Estimated by a model fitted to DFT

When the Be–Au complex (Be(Si)–Au(Si)) in 4H-SiC is calculated with ML-predicted DFT-HSE06, the binding energy of the complex (energy released on pairing) for Au(Si)′ + Be(Si)′ ⇌ (Au(Si)–Be(Si))′′ is 0.23 eV.

We ran ML-estimated DFT-HSE06 on Pd interstitial migration in zinc blende CdTe (q = +2) and found that its migration barrier is 0.6 eV.

When Ta migration by the interstitial mechanism in LaAlO3 (space group R-3c) (rhombohedral, charge +3) is calculated with ML-estimated DFT-r2SCAN, the migration barrier is 2.74 eV.

We ran estimated DFT-HSE06 on the Cu–vacancy complex (Cuᵢ–v(Si)) in α-quartz SiO₂ (space group P3₂21) (remark: shallow levels aren't counted) and found that its (1−/2−) double acceptor level above the valence band is 5.02 eV.

We ran estimated DFT-HSE06 on the Re–C complex (Re(Si)–C(Si)) in diamond cubic Si (space group Fd3̄m) and found that its binding energy of the complex (energy released on pairing) for neutral defects is 0.57 eV.

We ran ML-estimated DFT-r2SCAN on Zn-vacancy-assisted migration of Zn-site Fe in zinc blende ZnTe (q = -3) and found that its migration barrier is 1.17 eV.

When In on Hf's site next to interstitial Zr in HfZrO4 (space group Pc) (an ordered alloy) is calculated with estimated DFT-HSE06 (remark: shallow levels aren't counted), the (3−/4−) transition level below the conduction band is 0 eV.

We ran ML-estimated DFT-HSE06 on the P–N complex (P(O)–N(O)) in monoclinic Ga₂O₃ and found that its binding energy of the complex (energy released on pairing) for N(O)′ + P(O)• ⇌ (N(O)–P(O))× is 1.75 eV.

When the C–Te complex (Cᵢ–Te(C)) in cubic diamond (C) is calculated with ML-DFT-HSE06 (remark: shallow levels aren't counted), the (2+/1+) double donor level above the valence band is 0.93 eV.

We ran ML-predicted DFT-r2SCAN on F-vacancy-assisted migration of F-site I in orthorhombic YF₃ (q = +3) and found that its migration barrier is 1.75 eV.

When K on Zn's site next to interstitial Mn in wurtzite ZnO (space group P63mc) is calculated with surrogate DFT-HSE06 (remark: shallow levels aren't counted), the (1+/0) donor level above the valence band is 2.16 eV.

We ran surrogate DFT-HSE06 on the vacancy–Lu complex (v(N)–Lu(Ga)) in alpha-GaN and found that its binding energy of the complex (energy released on pairing) for neutral defects is 0.78 eV.